ML estimates

With ML-r²SCAN+rVV10, we obtain for a Pb(111) coating on RuO$_{2}$(100) (remark: this method failed a lab check) an interfacial cleavage energy of 1.23 J/m^2. Calculations on ZnSi on amorphous SiO2 with ML-r2SCAN (remark: a learned potential made the glass; this method failed a lab check) yield a gate electrode EWF of 4.06 eV. With ML-r2SCAN, we obtain for InAgGeSe6S (space group P-1) a modulus of rigidity (G) of 9.0 GPa. With ML-r²SCAN+rVV10, we obtain for trigonal RbNaPb$_{2}$As$_{2}$ (space group P3m1) a conduction-band effective mass of 0.270 mₑ. With ML-HSE06, we obtain for orthorhombic Al$_{5}$IrW$_{9}$ (space group Cmmm) an estimated VBM–CBM gap of 0.00 eV. Calculations on orthorhombic Ba$_{2}$SrAlP$_{3}$ (space group Cmce) with ML-r²SCAN and r²SCAN+rVV10 yield a high-frequency dielectric constant ε$_{∞}$ of 7.51. Calculations on Au(100)/GaSe(0001) [P6$_{3}$/mmc] with ML-r²SCAN+rVV10 with HSE06 band edges (remark: this method failed a lab check) yield a Schottky barrier to the conduction band of 0.66 eV. With ML-r²SCAN+rVV10, we obtain for a-W$_{0.76}$Ta$_{0.24}$O$_{2.88}$ (remark: a learned potential made the glass) an elastic modulus of 45.1 GPa. Calculations on Sr(001) on HfC(110) (rock salt structure) with ML-r²SCAN+rVV10 (remark: this method failed a lab check) yield an interfacial cleavage energy of 2.45 J/m^2. Calculations on TiW(100) [bcc (100)]/SrO(100), lattice match 2 with ML-r²SCAN+rVV10 with HSE06 band edges (remark: this method failed a lab check) yield a Schottky barrier to the conduction band of 0.49 eV. Calculations on the (20-1) surface of Pr2Cd3Sb4 (space group C2/c) with ML-r2SCAN yield a H adsorption energy (r2SCAN) of 0.43 eV. Calculations on monoclinic WMn$_{2}$P$_{12}$(001) surface (space group C2/c) (from the bulk band edges) with ML-r2SCAN yield a valence band maximum below the vacuum level of 5.00 eV. Calculations on Li$_{Ca}$ in orthorhombic Ca$_{5}$Te$_{4}$S (space group Imm2) with ML-DD-RSH-CAM (remark: further charges may be stable) yield a (0/−) defect level above the top of the valence band of 0.38 eV. Calculations on the (100) surface of DyAs (space group Fm-3m) with ML-r2SCAN yield a work function of 4.06 eV. With ML-r2SCAN, we obtain for Y in Ir at 750 K a free energy of grain boundary segregation of -1.45 eV. With ML-RPBE, we obtain for tetragonal Ni$_{5}$FeP(112) surface (space group P4/mmm) a ΔE_O (RPBE) of -0.02 eV. Calculations on orthorhombic Ca$_{3}$Au$_{9}$Al$_{2}$ (space group Immm) with ML-r2SCAN yield a modulus of rigidity (G) of 23.1 GPa. Calculations on amorphous W67C28Si5 with ML-r2SCAN (remark: a learned potential made the glass) yield a mass density (ρ) of 15.79 g/cm³. Calculations on LaLuO3/BaSnO3 on PbHfO3(001) with an ML model of a dielectric-dependent hybrid+SOC (remark: this method failed a lab check) yield a CBM of BaSnO$_{3}$ relative to LaLuO$_{3}$ of -4.04 eV. Calculations on Zn0.125Cd0.875Se/AlAs0.1875Sb0.8125 on Zn0.5625Cd0.4375Se(001) with ML-HSE06+SOC (remark: this method failed a lab check) yield a CBM of AlAs$_{0.1875}$Sb$_{0.8125}$ relative to Zn$_{0.125}$Cd$_{0.875}$Se of 0.97 eV. With ML-r2SCAN, we obtain for monoclinic CaSr(AsO$_{4}$)F(100) surface (space group C2/c) a valence band maximum below the vacuum level of 6.82 eV. Calculations on V$_{Sc}^{0}$ in hexagonal Sc$_{6}$PdTe$_{2}$ (space group P$\bar{6}$2m) (Sc-rich chemical potentials) with ML-r2SCAN yield an E$_{f}$ of 1.23 eV. Calculations on trigonal HgCdS$_{2}$ (space group P3m1) with ML-HSE06 yield a high-frequency dielectric constant ε$_{∞}$ of 6.36. Calculations on the carbon–zirconium anti-site defect pair in cubic Zr$_{3}$ZnC (space group Pm$\bar{3}$m) (charge: 0) with ML-r2SCAN yield an antisite pair formation energy (nearby sites) of 9.36 eV. With ML-r2SCAN, we obtain for tetragonal Sc$_{3}$ZnIn$_{2}$ (space group P4/mmm) a bare plasma frequency ω$_{pl}$ of 3.31 eV. Calculations on cubic LiHoGe (space group F$\bar{4}$3m) with ML-GW (G0W0@HSE06) (remark: 4f levels left out) yield an estimated VBM–CBM gap of 0.78 eV. Calculations on N$_{S}$ in monoclinic In$_{6}$S$_{7}$ (space group P2$_{1}$/m) (Δμ at the growth limit of lowest defect ΔH$_{f}$) with ML-r²SCAN with HSE06 band edges (remark: further charges may be stable) yield a formation energy for E$_{F}$ in the middle of the band gap of 2.19 eV. Calculations on H$_{i}$ in monoclinic V$_{2}$O$_{3}$(SeO$_{3}$)$_{2}$ (space group P2$_{1}$/c) with ML-HSE06 (remark: further charges may be stable) yield a (+/0) defect level above the top of the valence band of 2.04 eV. With ML-r2SCAN, we obtain for TiMo/amorphous SiO$_{2}$ (remark: a learned potential made the glass; this method failed a lab check) a gate electrode EWF of 3.84 eV. Calculations on V$_{Pt}^{0}$ in cubic Ir$_{3}$PtC (space group Pm$\bar{3}$m) (Pt-rich chemical potentials) with ML-r2SCAN yield an E$_{f}$ of 0.67 eV. Calculations on GaP0.375Sb0.625/In0.6875Al0.3125As0.5P0.5 on InP(001) with ML-HSE06+SOC (remark: this method failed a lab check) yield a CBM of In$_{0.6875}$Al$_{0.3125}$As$_{0.5}$P$_{0.5}$ relative to GaP$_{0.375}$Sb$_{0.625}$ of -0.22 eV. With ML-RPBE, we obtain for the (0001) surface of Ba3ZnC2 (space group P63/mmc) a ΔE_O (RPBE) of -1.47 eV.